Read every value below as a machine-learned estimate of what the stated method would give, not as a calculation or measurement. Some random noise has been added.

The pair binding energy obtained with ML-HSE06 for the Zr interstitial paired with a single Ba atom replacing La at nearest-neighbour distance in hexagonal La2O3 (remark: all defects neutral) is about 4.7 eV.
The ML-r2SCAN+rVV10 data give the relaxed film-substrate work of separation for CuZn(110) bonded to Mg-ended KMgF3(001) (cubic perovskite structure) with 4.2 atoms/nm² of Al in between (remark: this method failed a lab check: a work of adhesion's change between two substrates) as about 0.55 J/m2.
In the case of an interface between V4As3 and Si(111) containing Mg at a site normally held by Si (remark: an idealized interface), the interfacial dopant segregation energy from ML-r2SCAN is about -1.79 eV.
Modelling the Au(001)/CuAl2-type Ni2B(112) junction incorporating a sheet density of 1.2e15 Al atoms per cm² (remark: not checked against measurements) with ML-r2SCAN, one finds that the relaxed interfacial work of separation is 2.8 J/m2.
If ML-HSE06 is used for Se on the Si sublattice directly beside interstitial S in SiGe, ordered as zinc blende (the real alloy is random), the resulting binding energy (drop in energy from two distant neutral defects to one neutral pair) is 1.17 eV.
Property: binding energy (drop in energy from two distant neutral defects to one neutral pair); system: the 1NN complex of the Au-on-In substitution with one Pt atom in place of a host In atom in InP (F-43m); ML-HSE06 value: -0.2 eV.
This section concerns Sr(111) bonded to N-ended Ta2N(-12-11) (ε-Fe2N structure) with F at 1.57 monolayer coverage in between (remark: not checked against measurements), whose work of separation in ML-r2SCAN is 0.91 J/m2.
